Surrogate-model predictions

At the estimated HSE06 level, Sc on Ge's site next to a vacancy of O in rutile GeO2 [P42/mnm] shows a binding energy (positive = bound) for (Sc_Ge-V_O)^• formed from Sc_Ge′ + V_O^•• of 1.13 eV.
At the surrogate r2SCAN level, interstitial sulfur diffusion in GaAs (doubly negative) shows a migration barrier of 1.06 eV.
At the estimated HSE06 level, As migration by the vacancy mechanism in GaP [F-43m] (zinc-blende, on P's site, paired with a vacancy of P, charge +3) shows a migration barrier of 2.37 eV.
At the ML-predicted HSE06 level, the fluorine–sodium complex (F_i–Na_i) in quartz (SiO2) [#154] shows a binding energy (positive = bound) for Fermi energy at mid-gap of 1.41 eV.
At the estimated HSE06 level, the germanium–lutetium complex (Ge_Si–Lu_Hf) in hafnon (HfSiO4) shows a binding energy (positive = bound) for (Ge_Si-Lu_Hf)′ formed from Ge_Si^× + Lu_Hf′ of 0.01 eV.
At the ML-predicted HSE06 level, the beryllium–titanium complex (Be_In–Ti_In) in cubic In2O3 shows a binding energy (positive = bound) for (Be_In-Ti_In)^• formed from Be_In^× + Ti_In^• of 0.19 eV.
According to ML-estimated r2SCAN, V_Si-mediated Mg_Si diffusion in SiC [#186] (4H, doubly positive) has a migration barrier of 4.64 eV.
At the estimated HSE06 level, the silicon–vacancy complex (Si_Te–V_Cd) in CdTe shows a binding energy (positive = bound) for Fermi energy at mid-gap of 0.49 eV.
According to estimated r2SCAN, Sb migration by the vacancy mechanism in Ga2O3 [C2/m] (β-phase, on Ga's site, paired with a vacancy of Ga, charge -1) has a migration barrier of 2.97 eV.
At the surrogate HSE06 level, the iodine–lithium complex (I_N–Li_i) in hexagonal BN shows a binding energy (positive = bound) for (I_N-Li_i)^• formed from I_N^× + Li_i^• of 1.76 eV.
According to ML-predicted HSE06, the oxygen–scandium complex (O_C–Sc_C) in C [#227] has a binding energy (positive = bound) for (O_C-Sc_C)^• formed from O_C^• + Sc_C^× of 4.88 eV.
According to ML-r2SCAN, interstitial tungsten diffusion in Si2N2O [#36] (orthorhombic, net charge 0) has a migration barrier of 1.11 eV.
According to surrogate HSE06, Te on Sb's site next to interstitial Cr in zinc-blende GaSb [F-43m] has a binding energy (positive = bound) for (Te_Sb-Cr_i)^× formed from Te_Sb^• + Cr_i^× + e⁻ of 0.25 eV.
At the ML-estimated HSE06 level, the nitrogen–chlorine complex (N_O–Cl_i) in cassiterite (SnO2) (remark: shallow levels aren't counted) shows a (2+/+) charge transition level above the VBM of 0.79 eV.
At the estimated HSE06 level, the hafnium–beryllium complex (Hf_Al–Be_i) in AlN (remark: shallow levels aren't counted) shows a (0/-) charge transition level above the VBM of 5.28 eV.
According to surrogate HSE06, the beryllium–potassium complex (Be_Hf–K_Hf) in m-HfO2 (remark: shallow levels aren't counted) has a (-/3-) charge transition level below the CBM of 3.91 eV.
According to ML-predicted HSE06, interstitial Cr next to interstitial Li in zinc-blende InP [F-43m] has a binding energy (positive = bound) for (Cr_i-Li_i)^• formed from Cr_i^× + Li_i^• of 0.26 eV.
At the ML-predicted HSE06 level, the aluminum–potassium complex (Al_Si–K_i) in Si shows a binding energy (positive = bound) for Fermi energy at mid-gap of 0.58 eV.
According to ML-predicted HSE06, V_Zn-mediated W_Zn diffusion in ZnS [#216] (zinc-blende, doubly negative) has a migration barrier of 1.75 eV.
According to estimated r2SCAN, K migration by the interstitial mechanism in Cu2O [Pn-3m] (cuprite, charge +1) has a migration barrier of 0.23 eV.
According to surrogate HSE06, Mg on Si's site next to Zr on Si's site in zinc-blende SiGe [F-43m] (an ordered alloy) (remark: shallow levels aren't counted) has a (0/-) charge transition level above the VBM of 0.19 eV.
At the estimated HSE06 level, the nitrogen–tellurium complex (N_O–Te_O) in baddeleyite (ZrO2) shows a binding energy (positive = bound) for neutral pair from neutral constituents of 1.03 eV.
According to estimated HSE06, Hf on Ga's site next to a vacancy of N in wurtzite GaN [P63mc] (remark: shallow levels aren't counted) has a (2+/+) charge transition level below the CBM of 1.06 eV.
According to surrogate HSE06, Cd on Hf's site next to Lu on Zr's site in HfZrO4 [Pc] (an ordered alloy) (remark: shallow levels aren't counted) has a (0/-) charge transition level above the VBM of 0.88 eV.